Calculated results with some random noise added

{"formula": "monoclinic HfO2", "case": "nearest-neighbour pair of one Li atom in an interstitial position and one Si atom in place of a host Hf atom", "xc": "approximate HSE06", "pair binding energy at total charge +1 [eV]": 1.39}